Machine-learning estimates, not calculations

{"formula": "α-Al2O3", "sg": "R-3c", "case": "Ni_i interstitial beside an extra, interstitial H atom", "xc": "ML-estimated HSE06", "binding energy (positive if they attract) (H_i(+1) + Ni_i(0) → H_i–Ni_i(+1)) [eV]": 0.84}
{"formula": "bixbyite In2O3", "case": "H interstitial paired with Fe on the In sublattice at nearest-neighbour distance", "xc": "surrogate HSE06", "remark": "shallow levels aren't counted", "thermodynamic +1/0 level above the valence band [eV]": 1.8}
{"formula": "InGaAs2", "sg": "P-4m2", "case": "migration of interstitial B, ordered zinc-blende, charge -1", "xc": "ML-r2SCAN", "migration enthalpy [eV]": 1.01}
{"formula": "HfO2", "sg": "Pca21", "case": "Li at a site normally held by Hf immediately neighbouring Mo on the Hf sublattice", "xc": "surrogate HSE06", "binding energy of the -7 complex [eV]": -1.45}
{"formula": "Si", "sg": "Fd-3m", "case": "vacancy-assisted Lu on Si sites (with V_Si) carrying total charge +1, diamond-cubic", "xc": "ML-predicted r2SCAN", "diffusion barrier [eV]": 2.4}
{"formula": "3C-SiC", "case": "extra, interstitial Cr atom beside Ge in place of one Si atom", "xc": "surrogate HSE06", "remark": "shallow levels aren't counted", "+1/0 level relative to the VBM [eV]": 2.14}
{"formula": "cubic Y2O3", "sg": "Ia-3", "case": "Al on Y's site next to W on Y's site", "xc": "ML-estimated HSE06", "remark": "shallow levels aren't counted", "-2/-3 level relative to the VBM [eV]": 5.52}
{"formula": "wurtzite AlN", "sg": "P63mc", "case": "As_N-Na_Al pair", "xc": "ML-estimated HSE06", "remark": "shallow levels aren't counted", "transition level below conduction band (+2/+1) [eV]": 3.93}
{"formula": "crystalline InGaZnO4, with Ga and Zn ordered in rows", "case": "Li atom at an interstitial site beside K on the Zn site", "xc": "ML-predicted HSE06", "remark": "shallow levels aren't counted", "thermodynamic charge transition level (+1/0) from the valence band [eV]": 0.4}
{"formula": "zinc-blende GaAs", "case": "Si_As-Zr_Ga pair", "xc": "ML-predicted HSE06", "complex binding energy, Si_As(-1) + Zr_Ga(+1) → Si_As–Zr_Ga(0) [eV]": 0.4}
{"formula": "monoclinic ZrO2", "sg": "P21/c", "case": "Cd substituting for Zr paired with C substituting for Zr at nearest-neighbour distance", "xc": "surrogate HSE06", "binding energy (Fermi level at the conduction band's bottom) [eV]": -0.8}
{"formula": "cuprite Cu2O", "case": "interstitial H as a nearest neighbour of the Na_Cu substitutional defect", "xc": "ML-HSE06", "remark": "shallow levels aren't counted", "+1/0 level relative to the VBM [eV]": 0.94}
{"formula": "zinc-blende GaSb", "case": "F interstitial beside a Si atom occupying a Sb site", "xc": "ML-estimated HSE06", "remark": "shallow levels aren't counted", "ε(0/-2) − E_V [eV]": 0.5}
{"formula": "α-quartz GeO2", "sg": "P3121", "case": "Mg_Ge-Mn_Ge complex", "xc": "ML-predicted HSE06", "binding energy (positive if they attract) (Mg_Ge(-2) + Mn_Ge(0) → Mg_Ge–Mn_Ge(-2)) [eV]": 0.39}
{"formula": "anatase TiO2", "case": "1NN complex of the Zn-on-Ti substitution with a single Y atom replacing Ti", "xc": "surrogate HSE06", "remark": "shallow levels aren't counted", "depth of the +1/0 level below the CBM [eV]": 2.74}
{"formula": "diamond", "case": "Sn on C's site next to interstitial Fe", "xc": "estimated HSE06", "stabilization energy of the pair in Sn_C(0) + Fe_i(+1) → Sn_C–Fe_i(+1) [eV]": 0.28}
{"formula": "β-Ga2O3", "sg": "C2/m", "case": "Nb substituting for Ga next to the H interstitial", "xc": "estimated HSE06", "binding energy (positive if they attract) (Nb_Ga(+2) + H_i(+1) → Nb_Ga–H_i(+3)) [eV]": -0.64}
{"formula": "rutile SnO2", "case": "first-neighbour pair formed by the Li-on-Sn substitution and a single Ca atom replacing Sn", "xc": "estimated HSE06", "binding energy evaluated at mid-gap [eV]": 1.14}
{"formula": "rhombohedral LaAlO3", "case": "nearest-neighbour pair of Mn occupying one Al site and H at an interstitial site", "xc": "ML-predicted HSE06", "energy lowering upon pairing, Mn_Al(-2) + H_i(-1) → Mn_Al–H_i(-3) [eV]": 0.06}
{"formula": "GaN", "sg": "P63mc", "case": "W hopping via vacancies, wurtzite, on Ga's site, paired with a vacancy of Ga, charge 0", "xc": "ML-predicted HSE06", "migration barrier [eV]": 2.96}
{"formula": "ZrN", "case": "Re_N + V_N complex, rock-salt", "xc": "estimated r2SCAN", "energy barrier for diffusion (excluding formation) [eV]": 3.84}
{"formula": "Hf0.5Zr0.5O2 in hafnia's polar orthorhombic form, with Hf and Zr in alternate (001) planes", "case": "complex of W at a site normally held by Hf and the Zn-on-Hf substitution at nearest-neighbour separation", "xc": "ML-estimated HSE06", "remark": "shallow levels aren't counted", "transition level above valence band (+2/+1) [eV]": 0.76}
{"formula": "cubic Sc2O3", "sg": "Ia-3", "case": "Zr occupying one Sc site with W substituting for Sc as its nearest neighbour", "xc": "ML-estimated HSE06", "remark": "shallow levels aren't counted", "transition level above valence band (-1/-2) [eV]": 5.25}
{"formula": "bulk hexagonal BN", "case": "nearest-neighbour configuration of Al occupying one B site and Cu at an interstitial site", "xc": "ML-HSE06", "binding energy for Al_B(0) + Cu_i(+1) → Al_B–Cu_i(+1) [eV]": 0.62}
{"formula": "α-quartz SiO2", "case": "Ge_Si-Li_i complex", "xc": "surrogate HSE06", "remark": "shallow levels aren't counted", "+1/-1 level, VBM-referenced [eV]": 5.45}
{"formula": "hexagonal La2O3", "case": "missing La atom beside Be in place of one La atom", "xc": "surrogate HSE06", "defect-pair binding energy for Be_La(-1) + v_La(-3) → Be_La–v_La(-4) [eV]": -0.06}
{"formula": "β-Si3N4", "case": "barium at a silicon site next to an iron atom at an interstitial site", "xc": "ML-HSE06", "remark": "shallow levels aren't counted", "thermodynamic +2/+1 level above the valence band [eV]": 0.7}
{"formula": "wurtzite ZnO", "case": "complex formed by La at the Zn position and a vanadium interstitial", "xc": "estimated hybrid DFT (HSE06)", "remark": "shallow levels aren't counted", "trap level E_t − E_v (4+/3+) [eV]": 0.77}
{"formula": "zinc-blende InP", "case": "Te_P substitutional defect adjacent to the Sc-on-In substitution", "xc": "ML-estimated HSE06", "complex binding energy for total charge +1 [eV]": 0.08}
{"formula": "germanium", "case": "Ti on Ge's site next to interstitial O", "xc": "ML-estimated HSE06", "binding energy of the 0 complex [eV]": 0.57}
{"formula": "orthorhombic Si2N2O", "case": "interstitial Cd in charge state +2", "xc": "ML-predicted HSE06", "migration barrier [eV]": 0.79}